{"compound": "AgMg2MnSe4", "space_group": "I-42m", "method": "ML-r²SCAN", "plasma frequency [eV]": 1.7}
{"compound": "Pb(001) on LaScO3(100) (orthorhombic perovskite structure)", "method": "ML-r²SCAN+rVV10 with HSE06 band edges", "electron barrier [eV]": 2.4}